Estimates, from a fitted model

Recall: the ML-estimated static dielectric constant of CGe0.03Pb0.97O3 is 22.0.
Recall: the ML-estimated static dielectric constant of Zn3SeO6 is 7.7.